Surrogate-model predictions (not first-principles results):

| Crystal | Space group | System | Functional | Surface energy σ [J/m2] |
|---|---|---|---|---|
| InRu3Mn2 | P-3m1 | (10-12)-oriented surface | ML-DFT-r2SCAN | 2.07 |
| half-Heusler AlLiGe | - | (110)-oriented surface | ML-DFT-r2SCAN | 0.89 |
| Mo8Ni3 | C2/m | (31-2)-oriented surface | ML-r2SCAN+rVV10 | 3.17 |
| Fe2Ni | I4/mmm | (310) surface | ML-DFT-r2SCAN | 2.49 |